{"compound": "amorphous Zn41Sb35In14Ba10 oxide", "method": "ML-r2SCAN+rVV10", "remark": "a learned potential made the glass", "bond length (mean) [Å]": 2.144}